Ba18NiHf8O36 (space group I4/mmm), (301) slab, from the bulk band edges by ML-HSE -> ionization potential (IP) 4.7 eV
OsAsSe (space group P21/c) by ML-r2SCAN+rVV10 -> effective mass of electrons 1.1 m₀
Na2TiP2 (space group Ibam), neutral V_Ti defect, Ti-rich conditions by ML-r²SCAN -> E_f 4.1 eV
Pr3NiTe (space group Cmcm) by ML-r²SCAN -> ωp 2.2 eV
Ta3V23Si3Ge3Mo4 (space group P-6m2) by ML-r²SCAN -> ωp 2.2 eV
amorphous La43Ta31N26 oxide by ML-r2SCAN with HSE06's shift (remark: a learned potential made the glass; this method failed a lab check) -> estimated band gap energy by the Tauc method 4.4 eV
Pd6Cu5Se (space group Immm) by ML-r²SCAN (remark: without LO-TO splitting) -> highest phonon wavenumber at q = 0 (without LO–TO splitting) 243 cm-1
Ra3SiS5 (space group I4/mcm) by ML-r2SCAN+rVV10 -> bulk modulus K 43 GPa
HfZr4N6 (space group Cmcm), (010) surface by ML-RPBE -> RPBE Ead(OH) -1.5 eV
Hf2V2WO12 (space group Pbcn), interstitial H by ML-DD-RSH-CAM (remark: further charges may be stable) -> (0/-) acceptor level above the valence band 5.4 eV
ordered CaSe0.75S0.25 (space group P2/c) by ML-HSE06 with spin-orbit coupling -> estimated energy band gap 2.9 eV
Ho0.9Nd0.1O0.91N0.39/Ga2AsSb insulator-semiconductor interface by ML-r2SCAN with hybrid band edges (remark: a learned potential made the glass; this method failed a lab check; 4f levels left out) -> electron barrier height 1.7 eV
YSn3/ZnO (0001) interface by ML-r²SCAN -> areal energy density of the interface -2.1 J m⁻²
LiP12Br12 (space group P4/mmm) by ML-r²SCAN -> ΔHf -0.4 eV per atom
crystalline NbZr on amorphous Al2O3 by ML-r²SCAN (remark: a learned potential made the glass) -> unrelaxed interfacial separation energy per unit area 3.7 J m⁻²
CeRu2GaGe (space group P4/mmm) by ML-r²SCAN -> estimated energy band gap 0.0 eV
BaSrScWO6 (space group C2/m) by ML-HSE06, on the structure from r2SCAN+U -> high-frequency dielectric constant 4.9
Ti4SnO10 (space group Cmmm) by ML-r²SCAN -> estimated energy band gap 2.1 eV
SrGe/6H-SiC (000-1) interface by ML-r2SCAN with HSE06 band edges (remark: this method failed a lab check) -> barrier height ΦBn 2.3 eV
DyMoO4Br (space group C2/m) by ML-r²SCAN (remark: 4f levels left out) -> estimated energy band gap 2.0 eV
Al0.9Ge0.1O1.55/1L WS2 insulator-semiconductor interface by ML-r2SCAN with hybrid band edges (remark: a learned potential made the glass; this method failed a lab check) -> electron barrier height 1.5 eV
NiSc2SnO6 (space group Ibca) by ML-r2SCAN+rVV10 -> bulk modulus K 183 GPa
amorphous Ge17As12Te71 by ML-r2SCAN+rVV10 (remark: a learned potential made the glass) -> energy of formation ΔEf 0.1 eV per atom
LaCoAl4 (space group Pmma) by ML-PBEsol + spin-orbit coupling -> intrinsic resistivity at 300 K 63 μΩ·cm
Th3C4Bi (space group I-42m), (110) slab by ML-r2SCAN+rVV10 -> E_surf 0.9 J m⁻²
I4/mmm Ba2ZrS4 (001) on P63mc InN (0001)A by ML-r2SCAN+rVV10 with HSE06 band edges -> valence band offset of Ba2ZrS4 with respect to InN -0.4 eV
Cd5Zn2Fe8Ga6S28 (space group P1) by ML-HSE -> estimated energy band gap 2.3 eV
Fe2Al2Si3 (space group Cmcm), (110) slab by ML-r²SCAN -> E_vac − EF 4.6 eV
a-Cu18S82 by ML-r2SCAN+rVV10 (remark: a learned potential made the glass) -> material density 2.7 g/cc
TlAgY2S4 (space group Cmcm) by ML-r2SCAN+rVV10 -> effective mass of electrons 0.8 m₀
a-Si0.59Ta0.33Ti0.08O1.856N0.206 by an ML model of a learned potential -> mass density ρm 4.0 g/cc
Sc5W (space group Cmmm) by ML-r²SCAN -> ωp 2.2 eV